Neural-network predictions for known or invented materials (not simulated directly):

| formula | symmetry | case | theory | remark | result |
|---|---|---|---|---|---|
| Sr2Pb2HoCu3O8 | P21/c | - | ML-r2SCAN+U | 4f levels left out | estimated E_g 1.09 eV |
| PtRh/a-HfO2 stack | - | - | ML-r2SCAN meta-GGA | a learned potential made the glass; this method failed a lab check | metal gate effective work function 4.94 eV |
| ClBi3 | Pmm2 | - | ML-r2SCAN+rVV10 | - | plasma frequency 4.56 eV |
| amorphous Al–Si–Ta–O–N (36.2 at.% Al, 3.7 at.% Si, 1.7 at.% Ta, 43.2 at.% O and 15.2 at.% N) | - | - | ML-r2SCAN meta-GGA | a learned potential made the glass | estimated electronic gap counting tail states 3.19 eV |
| YSeF | P4/nmm | Se-site Br | ML-r2SCAN with HSE06 band edges | further charges may be stable | donor level (+/0) above E_v 1.99 eV |
| GaAs0.1875P0.8125/Al0.1875Ga0.8125P on GaP(001) | - | - | ML-HSE06 + spin-orbit coupling | this method failed a lab check | conduction band lineup (Al0.1875Ga0.8125P measured from GaAs0.1875P0.8125) -0.10 eV |
| I4/mmm Ca4P2O(110) on Fd-3m C(100) | - | - | ML-r2SCAN+rVV10 with HSE06 band edges | - | valence band lineup (Ca4P2O measured from C) 0.82 eV |
| Rh(111) on ZrO2(111) (baddeleyite structure) | - | - | ML-r2SCAN+rVV10 | this method failed a lab check | interfacial work of separation 1.46 J m-2 |
| Zn2GeS4 | I-42m | - | ML-r2SCANh | - | estimated E_g 3.58 eV |
| BaCa4BeSn2O8 | P1 | - | ML-r2SCAN+rVV10 | - | m_e* 0.84 m_0 |
| Mn2TiIn intermetallic | I4/mmm | - | ML-r2SCAN meta-GGA | - | plasma frequency 3.63 eV |
| aluminum rhodium oxide (Al3RhO6) | P21/c | Al-site Ti | ML-DD-RSH-CAM | further charges may be stable | donor level (+/0) above E_v 3.11 eV |